Surrogate-model predictions

According to ML-predicted r²SCAN+rVV10, the Pbcn V$_{2}$C (111)/P4/nmm Ta$_{2}$Se (001) interface has an interface separation energy of 1.9 J m⁻².

At the ML-predicted r²SCAN+rVV10 level, I4/mmm HfH2(101) on P63/mmc Mg(0001) shows an interface separation energy of 1.57 J m⁻².

According to ML-predicted r²SCAN+rVV10, the P6$_{3}$/mmc Zr$_{2}$InN (0001)/Pm-3m Ti$_{3}$InN (111) interface has an interface separation energy of 4.06 J m⁻².

At the ML-predicted r²SCAN+rVV10 level, the Pm-3m ErMg (111)/Pm-3m TiIr$_{3}$ (100) interface shows an interface separation energy of 4.31 J m⁻².

According to ML-predicted r²SCAN+rVV10, NiAl (110) on LaInO$_{3}$ (010) (orthorhombic perovskite structure) (remark: this method failed a lab check: a work of adhesion's change between two substrates) has a work of interfacial separation per unit area of 2.4 J m⁻².

According to ML-predicted r²SCAN+rVV10, the Pnma ZrPtGe (100)/Fm-3m NaCl (110) interface (remark: this method failed a lab check: work of separation) has an interface separation energy of 0.97 J m⁻².

According to ML-predicted r²SCAN+rVV10, the I4/m Nb$_{5}$Se$_{4}$ (100)/P4$_{2}$/mnm MoO$_{2}$ (001) interface has an interface separation energy of 0.58 J m⁻².

At the ML-predicted r²SCAN+rVV10 level, the Fm-3m Pd (100)/P6/mmm BaAg$_{5}$ (11-21) interface shows an interface separation energy of 2.74 J m⁻².

At the ML-predicted r²SCAN+rVV10 level, the P6$_{3}$/mmc Re (0001)/P-6m2 NbN (10-10) interface shows an interface separation energy of 3.4 J m⁻².

According to ML-predicted r²SCAN+rVV10, the P4$_{2}$/mnm IrO$_{2}$ (100)/P6/mmm NbB$_{2}$ (10-11) interface has an interface separation energy of 3.72 J m⁻².

According to ML-predicted r²SCAN+rVV10, the Pbcn FeAl$_{3}$Si$_{2}$ (001)/I4/mmm Sr$_{3}$Ti$_{2}$O$_{7}$ (001) interface (remark: this method failed a lab check: work of separation) has an interface separation energy of 1.49 J m⁻².

According to ML-predicted r²SCAN+rVV10, the Pmmn CuTe (001)/Pnma YScO$_{3}$ (100) interface (remark: this method failed a lab check: work of separation) has an interface separation energy of 0.39 J m⁻².

At the ML-predicted r²SCAN+rVV10 level, the Fd-3m C (100)/I-42d ZnGeAs$_{2}$ (100) interface shows an interface separation energy of 2.89 J m⁻².

At the ML-predicted r²SCAN+rVV10 level, Au (001) on BeO (11−20) (wurtzite structure) (remark: this method failed a lab check: a work of adhesion's change between two substrates) shows a work of interfacial separation per unit area of 0.56 J m⁻².

At the ML-predicted r²SCAN+rVV10 level, P6/mmm MgB2(0001) on I4/mcm Co2B(110) shows an interface separation energy of 5.31 J m⁻².

At the ML-predicted r²SCAN+rVV10 level, the P6$_{3}$/mmc InGaO$_{3}$ (0001)/P6$_{3}$/mmc AgCoO$_{2}$ (0001) interface shows an interface separation energy of 1.29 J m⁻².

According to ML-predicted r²SCAN+rVV10, the Pm-3m Cu$_{3}$Au (100)/F-43m BN (110) interface (remark: this method failed a lab check: work of separation) has an interface separation energy of 1.51 J m⁻².

According to ML-predicted r²SCAN+rVV10, P-3m1 ZrTe2(0001) on Pnnm Ti2Se(110) has an interface separation energy of 1.62 J m⁻².

According to ML-predicted r²SCAN+rVV10, Fd-3m ZrW2(110) on Pm-3m NbIr3(100) has an interface separation energy of 5.55 J m⁻².

At the ML-predicted r²SCAN+rVV10 level, the Cmcm VB (010)/Pm-3m Ti$_{3}$AlN (110) interface shows an interface separation energy of 5.43 J m⁻².

According to ML-predicted r²SCAN+rVV10, the P-3m1 Sc$_{2}$C (01-11)/I4/mcm Zr$_{2}$Ni (101) interface has an interface separation energy of 2.65 J m⁻².

At the ML-predicted r²SCAN+rVV10 level, the P4/mmm TiAlN$_{2}$ (001) [rock salt (100)]/Fm-3m Ar (110) interface (remark: this method failed a lab check: work of separation) shows an interface separation energy of 0.24 J m⁻².

According to ML-predicted r²SCAN+rVV10, the Pnma Ca$_{2}$SiO$_{4}$ (010)/Pcca BiGaO$_{3}$ (001) interface has an interface separation energy of 1.25 J m⁻².

According to ML-predicted r²SCAN+rVV10, La (111) on Ta-terminated Ta$_{2}$N (10−11) (ε-Fe2N structure) (remark: this method has passed no lab check, and failed one on pairs that react) has a work of interfacial separation per unit area of 3.29 J m⁻².